# Values estimated by a neural network for known or invented materials

Sc2CdS4 (space group I-4m2) by ML-hybrid DFT (HSE06) -> estimated band gap 1.90 eV
Na6Li11Fe4SnO16 (space group #14) by ML-r²SCAN+U (remark: without LO-TO splitting) -> highest zone-center phonon frequency 732 cm⁻¹
GaHf4N3 (space group P63/mmc) by ML-DFT (r2SCAN) -> shear modulus 137 GPa
(1-10) La5Al3Zr3O18 surface (space group #2) by ML-DFT (r2SCAN) -> surface energy 1.32 J/m²